Rough figures, taken from calculations and perturbed at random.

Based on approximate r²SCAN, the 3D migration barrier for vacancy-mediated Ge diffusion on the Co sublattice in fluorite-type cobalt disilicide (remark: In r2SCAN the search met a form with two or more host atoms on other elements' sites, 1.7 eV under the path's top) is estimated at 3.21 eV.
We consider vacancy-mediated La diffusion on the Zr sublattice in tetragonal zirconia (5- charge state) (remark: r2SCAN's barrier changed by -3.96 eV from the smaller supercell to the larger, so it may not be converged in the cell's size; With this defect the whole of the smaller supercell can distort from the tetragonal structure, and fall in r2SCAN by 1.0 eV; The lowest form's or the saddle's largest moves, in the smaller cell and then in HSE06, add up to over 0.8 Å, so HSE06's value is less sure), for which the approximate r²SCAN 3D migration barrier is 3.3 eV.
With exchange and correlation described by approximate HSE06, the ΔEm for migration in the (0 0 1) plane for Ar diffusing interstitially in hexagonal boron nitride (neutral charge state) is 0.2 eV.
For the ΔEm for migration in the (0 0 1) plane for vacancy-mediated Ga diffusion on the Ti sublattice in rutile titanium dioxide (5- charge state) (remark: The guest and the vacancy have formal charges of one sign, so they may repel, and be kept together only by the definition), the approximate r²SCAN value is about 1.30 eV.
